Approximate values from a learned model for materials that may not exist (not first-principles results):

Compound; Space group; Method; Remark; Estimated band gap [eV]
LiCaPO4 (lithium calcium orthophosphate); Cmcm; ML-hybrid DFT (HSE06); -; 7.23
Rb6ICl5; C2/m; ML-hybrid DFT (HSE06); -; 5.53
MgIn2S4 (magnesium thioindate); I-4; ML-DD-r²SCANH with spin-orbit coupling; -; 3.69
Sc8Ir2Co; C2/m; ML-hybrid DFT (HSE06); -; 0.00
Ba2Sm2O5; Pbam; ML-DD-r²SCANH with spin-orbit coupling; 4f levels left out; 5.17
C10H4AgN2Pd8; Pnnm; ML-hybrid DFT (HSE06); -; 0.00
Cs7Y7Mg2Be7Te22Se; Cmcm; ML-hybrid DFT (HSE06); -; 2.01
Rb2ThCl6; R32; ML-hybrid DFT (HSE06); -; 6.27